Estimated by a model fitted to DFT

At the surrogate DFT-HSE06 level, interstitial Re diffusion in zincblende ZnTe (q=+2) shows a migration barrier of 0.8 eV.
According to surrogate DFT-r2SCAN, interstitial Ti diffusion in wurtzite ZnO (q=0) has a migration barrier of 1.04 eV.
At the ML-estimated DFT-r2SCAN level, Br migration by the interstitial mechanism in YF3 (Pnma) (orthorhombic, charge -1) shows a migration barrier of 0.82 eV.
At the ML-predicted DFT-r2SCAN level, interstitial Mn diffusion in bixbyite Sc2O3 (q=+3) shows a migration barrier of 1.31 eV.